README: all listed values are machine-learned estimates of what the stated method would give and should not be cited as calculations or measurements. Some random noise has been added.

Result for a single Pt interstitial at the Ge(110) face beneath a layer of ErSi (CrB type) (remark: an idealized interface), ML-estimated r²SCAN level, minimum segregation energy (interface minus semiconductor interior, at the most favourable site): about -2.3 eV.
ML-estimated HSE trap binding energy (last interstitial only, all species neutral, positive if trapped) for an interstitial W atom held at the vacancy-dopant cluster C4V in diamond cubic Si (Fd-3m): about 2.7 eV.
This section concerns an Al–Al defect pair (Alᵢ–Alᵢ) in germanium, whose Eb for neutral defects (positive if bound) in ML-estimated HSE is 1.13 eV.
If you need the pairing energy (neutral pair from neutral constituents, positive if bound) for an aluminum–manganese defect pair (Al_Ga–Mn_i) in zincblende GaSb, ML-estimated HSE gives about 0.4 eV.
Entry for a pair of adjacent defects in ML MoTe2 comprising Sb at a site normally held by Mo and the Zr adatom: ML-estimated HSE binding energy (separated minus paired, all defects neutral) = 2.1 eV.
If ML-estimated r²SCAN is used for the a-Sc0.6La0.4O1.5/Si(100) heterointerface hosting the Zn-on-Si substitution (remark: an idealized interface; a learned potential made the glass), the resulting bulk-to-interface segregation energy is about -0.1 eV.
At the ML-estimated HSE level, the neutral binding energy (referenced to the two isolated neutral defects, positive if pairing is favoured) for the product of an extra Nb atom on the monolayer falling into the Te monovacancy in ML MoTe2 is about 1.7 eV.
Here the binding energy (positive if they attract) (between neutral defects) for a Se monovacancy paired with Li on the W site (V_Se–Li_W) in 2H-WSe₂ (#194) is given by ML-estimated HSE as about 1.3 eV.
With the ML-estimated HSE functional, the overall cluster binding energy (all species neutral, positive when more stable than the fully separated parts) for a vacancy decorated with three C and one Al on adjacent substitutional sites in diamond cubic Si works out to 2.4 eV.
Within the ML-estimated r²SCAN approximation, the relaxed separation work (lower of the values for leaving the impurity on the film or on the substrate) for Bi(0001) in contact with NiSi2(110) across an interface containing F at an areal density of 13.0 nm^-2 (remark: not checked against measurements) takes the value 0.2 J m⁻².
